Estimates for ideal, clean interfaces

## Pm-3m ThRh3(111) on P-3m1 HfS2(0001)
surrogate r2SCAN+rVV10 results
remark: this method failed a lab check: work of separation
separation work: 1.34 J/m2

## FePd(101)/AgAlSe2(101) junction
surrogate r2SCAN+rVV10 results
remark: this method failed a lab check: work of separation
separation work: 1.44 J/m2

## LaH2(111)/NiTe2(0001) junction
surrogate r2SCAN+rVV10 results
separation work: 1.97 J/m2

## Ta2O5(100)/SrGa4O7(100) junction
surrogate r2SCAN+rVV10 results
separation work: 1.91 J/m2

## TiSi2(111) [Fddd]/Y2BiO2(103) junction
surrogate r2SCAN+rVV10 results
separation work: 1.12 J/m2

## Pd(110)/KNdS2(10-11) junction
surrogate r2SCAN+rVV10 results
remark: this method failed a lab check: work of separation
separation work: 1.45 J/m2

## CoAl(110) on ZrN(001) (rock salt structure)
surrogate r2SCAN+rVV10 results
remark: this method has passed no lab check, and failed one on pairs that react
ideal work of separation (W_sep): 2.75 J/m2

## TiSe2(0001)/Cd(0001) junction
surrogate r2SCAN+rVV10 results
separation work: 0.66 J/m2

## P63/mmc Hf(10-11) on P63/mcm Hf5Ge3(10-10)
surrogate r2SCAN+rVV10 results
separation work: 3.87 J/m2

## Hf(0001)/Ba2NF(10-14) junction
surrogate r2SCAN+rVV10 results
remark: this method failed a lab check: work of separation
separation work: 1.68 J/m2

## InSb(110)/cubic GaN(100) junction
surrogate r2SCAN+rVV10 results
separation work: 2.09 J/m2

## V(110) on LiF(001) (rock salt structure)
surrogate r2SCAN+rVV10 results
remark: this method failed a lab check: a work of adhesion's change between two substrates
ideal work of separation (W_sep): 0.34 J/m2